Estimated by a model fitted to DFT

| compound | space group | case | theory | migration barrier [eV] |
|---|---|---|---|---|
| SeZn | F-43m | vacancy-assisted diffusion of substitutional Cu on Zn sites, zinc-blende, q = -3 | surrogate HSE06 hybrid DFT | 1.4 |
| SiC | P63mc | O migration by the interstitial mechanism, 4H, charge +2 | ML-r2SCAN meta-GGA | 2.86 |
| GeO2 | P42/mnm | C migration by the interstitial mechanism, rutile, charge 0 | ML-estimated HSE06 hybrid DFT | 1.82 |
| AlAs | F-43m | vacancy-assisted diffusion of substitutional C on As sites, zinc-blende, q = 0 | estimated r2SCAN meta-GGA | 2.61 |
| OZn | P6_3mc | migration of the Mo interstitial, wurtzite, q = +2 | ML-estimated r2SCAN meta-GGA | 1.1 |
| O2Sn | P4_2/mnm | migration of the Ge interstitial, rutile, q = +2 | ML-HSE06 hybrid DFT | 0.97 |
| F3Y | Pnma | migration of the Ta interstitial, orthorhombic, q = 0 | ML-r2SCAN meta-GGA | 1.1 |
| LiO3Ta | R3c | migration of the Sn interstitial, rhombohedral, q = 0 | ML-predicted HSE06 hybrid DFT | 1.01 |
| MgO | Fm-3m | migration of the Se interstitial, rock-salt, q = +2 | ML-estimated r2SCAN meta-GGA | 2.03 |
| Al2O3 | C2/m | vacancy-assisted diffusion of substitutional P on Al sites, θ-phase, q = -1 | ML-estimated r2SCAN meta-GGA | 3.45 |
| CdTe | F-43m | migration of the Pd interstitial, zinc-blende, q = +1 | surrogate HSE06 hybrid DFT | 0.34 |
| O2Zr | P2_1/c | migration of the W interstitial, monoclinic, q = 0 | ML-predicted r2SCAN meta-GGA | 2.74 |
| SZn | F-43m | migration of the Sb interstitial, zinc-blende, q = +1 | ML-predicted HSE06 hybrid DFT | 0.71 |
| Si | Fd-3m | migration of the In interstitial, diamond-cubic, q = +3 | ML-estimated HSE06 hybrid DFT | 1.22 |
| Ga2O3 | C2/m | Ta migration by the vacancy mechanism, β-phase, on Ga's site, paired with a vacancy of Ga, charge -1 | ML-predicted r2SCAN meta-GGA | 2.71 |
| O3Sc2 | Ia-3 | migration of the Mo interstitial, bixbyite, q = +1 | surrogate r2SCAN meta-GGA | 1.99 |